Estimates, from a fitted model

Each compound, then its ML-estimated electron affinity EA [electron-volts]
GeO is 3.72
CH6NSiBr3 is 2.39
Zn0.93Sn1.07N2 is 4.73
Pt0.98Pd0.02S is 5.12
La0.9Ce0.1Cl3 is 3.27
CdHg4Hf6O6Br4N6 is 3.63
Li5Ga2I3Cl8 is 2.92
Lu6SeS10 is 3.49
Zn0.88Sn1.12N2 is 4.63
SnH5CF3N2 is 2.62
CH6NSnF3 is 2.39
Zn0.87Ca0.13O is 3.85
CaBi4O7 is 2.49
BeGeP2 is 4.29
BaCu2SnTe4 is 4.01